| Formula | Theory | Remark | Result |
|---|---|---|---|
| Cd0.375Mg0.625S0.125Te0.875/CdSe1−xTex (x = 0.625) heterostructure, pseudomorphic on Zn0.375Cd0.625Te(001) | ML-HSE06 + spin-orbit coupling | this method failed a lab check | barrier height for holes going from Cd0.375Mg0.625S0.125Te0.875 to CdSe0.375Te0.625 -0.26 eV |
| In0.75Ga0.25As0.5625P0.4375/InAs0.0625P0.625Sb0.3125 on In0.75Al0.25As(001) | ML-HSE06 + spin-orbit coupling | this method failed a lab check | barrier height for holes going from In0.75Ga0.25As0.5625P0.4375 to InAs0.0625P0.625Sb0.3125 -0.33 eV |
| Zn0.125Cd0.875Se0.625Te0.375/MgS1−xTex (x = 0.375) heterostructure, pseudomorphic on Zn0.9375Mg0.0625Te(110) | ML-HSE06 + spin-orbit coupling | this method failed a lab check | barrier height for holes going from Zn0.125Cd0.875Se0.625Te0.375 to MgS0.625Te0.375 0.56 eV |
| Zn0.4375Cd0.5625Se/ZnS0.3125Te0.6875 on In0.75Al0.25As(001) | ML-HSE06 + spin-orbit coupling | this method failed a lab check | barrier height for holes going from Zn0.4375Cd0.5625Se to ZnS0.3125Te0.6875 -0.64 eV |
| In0.125Ga0.875As0.625Sb0.375/InxAl1−xSb (x = 0.25) heterostructure, pseudomorphic on Al0.5625Ga0.4375Sb(001) | ML-HSE06 + spin-orbit coupling | this method failed a lab check | barrier height for holes going from In0.125Ga0.875As0.625Sb0.375 to In0.25Al0.75Sb 0.15 eV |
| In0.8125Ga0.1875As0.625P0.375/In0.1875Al0.375Ga0.4375Sb heterostructure, pseudomorphic on InP(001) | ML-HSE06 + spin-orbit coupling | this method failed a lab check | barrier height for holes going from In0.8125Ga0.1875As0.625P0.375 to In0.1875Al0.375Ga0.4375Sb -0.89 eV |
| Si/Si0.71875Ge0.15625Sn0.125 on Sn(001) | ML-HSE06 + spin-orbit coupling | this method failed a lab check | barrier height for holes going from Si to Si0.71875Ge0.15625Sn0.125 -0.12 eV |
| In0.3125Ga0.6875As0.6875P0.3125/AlAs heterostructure, pseudomorphic on InP(001) | ML-HSE06 + spin-orbit coupling | this method failed a lab check | barrier height for holes going from In0.3125Ga0.6875As0.6875P0.3125 to AlAs 0.41 eV |